# Neural-network predictions for possibly hypothetical materials

Crystal & Functional & Remark & Young's modulus [GPa] \\
\hline
amorphous Zr77Ta13Sb10 oxide & ML-r2SCAN+rVV10 & a learned potential made the glass & 128 \\
amorphous Sb45Bi30Ga25 oxide & ML-r2SCAN+rVV10 & a learned potential made the glass & 70 \\
amorphous arsenic-antimony-tellurium-selenium (22 at.% As, 36 at.% Sb, 14 at.% Te and 28 at.% Se) & ML-r2SCAN+rVV10 & a learned potential made the glass & 22.3 \\
a-B-Zn-Si-O (cation ratio B:Zn:Si = 38:33:29) & ML-r2SCAN+rVV10 & a learned potential made the glass & 56 \\
a-Ti-Si-Ta-O (cation ratio Ti:Si:Ta = 67:18:15) & ML-r2SCAN+rVV10 & a learned potential made the glass & 100 \\
cobalt-germanium-boron metallic glass (69 at.% Co, 22 at.% Ge and 9 at.% B) & ML-r²SCAN & a learned potential made the glass; the modulus is about 15% above a fully relaxed glass's & 139 \\
amorphous Ta45S55 & ML-r2SCAN+rVV10 & a learned potential made the glass & 100 \\
a-Hf$_{27.3}$Sr$_{16.1}$O$_{28.3}$N$_{28.3}$ & ML-r2SCAN+rVV10 & a learned potential made the glass & 98 \\
a-Si$_{29.9}$Al$_9$B$_2$O$_{24.2}$N$_{34.8}$ & ML-r2SCAN+rVV10 & a learned potential made the glass & 182 \\
amorphous As83Sn12Zn5 oxide & ML-r2SCAN+rVV10 & a learned potential made the glass & 50.4 \\
a-Al-Mg-Ta-O (cation ratio Al:Mg:Ta = 63:25:12) & ML-r2SCAN+rVV10 & a learned potential made the glass & 138 \\
amorphous Si68P17Ti15 oxide & ML-r2SCAN+rVV10 & a learned potential made the glass & 61 \\
a-Al$_{36.1}$Sc$_{5.4}$Si$_{3.1}$O$_{29.4}$N$_{26}$ & ML-r2SCAN+rVV10 & a learned potential made the glass & 185 \\
amorphous Co52Ge48 oxide & ML-r2SCAN+rVV10 & a learned potential made the glass & 72 \\
amorphous Fe57B21Hf22 & ML-r²SCAN & a learned potential made the glass; the modulus is about 15% above a fully relaxed glass's & 151 \\
amorphous Ta64Si19Sr17 oxide & ML-r2SCAN+rVV10 & a learned potential made the glass & 77 \\
nickel-tantalum-boron metallic glass (48 at.% Ni, 35 at.% Ta and 17 at.% B) & ML-r²SCAN & a learned potential made the glass; the modulus is about 15% above a fully relaxed glass's & 170 \\
amorphous Ge17Si34Te49 & ML-r2SCAN+rVV10 & a learned potential made the glass & 29.0 \\
amorphous germanium-phosphorus-tellurium-selenium (6 at.% Ge, 24 at.% P, 43 at.% Te and 27 at.% Se) & ML-r2SCAN+rVV10 & a learned potential made the glass & 17.8 \\
amorphous As29Sb15Te56 & ML-r2SCAN+rVV10 & a learned potential made the glass & 20.3 \\
amorphous Al66Ta27Ca7 oxide & ML-r2SCAN+rVV10 & a learned potential made the glass & 126 \\
a-Mg-Zr-O (cation ratio Mg:Zr = 70:30) & ML-r2SCAN+rVV10 & a learned potential made the glass & 131 \\
cobalt-titanium-zirconium metallic glass (54 at.% Co, 28 at.% Ti and 18 at.% Zr) & ML-r²SCAN & a learned potential made the glass; the modulus is about 15% above a fully relaxed glass's & 114 \\
amorphous boron-carbon-nitrogen (44 at.% B, 20 at.% C and 36 at.% N, 3.137 g/cm3) & ML-r2SCAN+rVV10 & a learned potential made the glass & 568 \\